ML estimates for real and hypothetical materials (not calculations)

When TaRhIrZn [I-4m2] is calculated with ML-r²SCAN, the hyperbolic bandwidth is 0.795 eV. We ran ML-r²SCAN on Ca3PdTa3 [Cm] and found that its interband imaginary permittivity ε″ at 1 eV is 30.3. When Pt2MnSi [Pnma] is calculated with ML-r²SCAN, the elastic tensor component C44 is 61.2 GPa. When Ba2Sr3HfTa2Nb [Amm2] is calculated with ML-r²SCAN, the total DOS at the Fermi energy is 0.89 per eV per atom. When Sr3TeAs [Pmmn] is calculated with ML-r2SCAN+rVV10, the Young's modulus E is 54 GPa. When Sr2HfIrO6 [I4/m] is calculated with ML-r²SCAN, the abs. cross section per particle volume (small sphere in water, 400–700 nm) is 2.27 μm²/μm³. When Y2FeO6 [P-31m] is calculated with ML-r²SCAN, the total DOS at the Fermi energy is 0.385 per eV per atom. When Mn2ZnGaNi3O10 [C2] (at 300 K) is calculated with ML-r2SCAN+U, the lattice thermal conductivity of a polycrystal with 100 nm grains is 7.2 W/(m K). When Ru3Mg5 [Cmmm] is calculated with ML-r²SCAN, the transverse contraction ratio is 0.285. We ran ML-r2SCAN shifted to the HSE06 gap on Ta2V2SiSe8 [P21] and found that its refractive index along the c axis at 589 nm is 3.43. We ran ML-r²SCAN on IrWRu2 [Pbcm] and found that its energy advantage of parallel spin alignment over the best alternative arrangement is 0 meV per magnetic atom. When Y4O4S3 [Amm2] is calculated with ML-r²SCAN, the max. longitudinal piezo coefficient e is 0.32 C/m².